# Predictions of a model fitted to DFT for possibly hypothetical materials

SrNi$_3$Ga$_2$ (#194) | ML-r²SCAN | transverse sound speed: 2.49 km/s
MnNdGeO6 (P42nm) | ML-r2SCAN+U (remark: 4f moments left out) | magnon bandwidth: 35 meV
CrMnScSi (#119) | ML-r²SCAN | reflectance (633 nm): 51.8 %
Sr$_5$AgO$_6$ (#12) | ML-r2SCAN+U and HSE06 | strongest infrared line's intensity: 1566 km/mol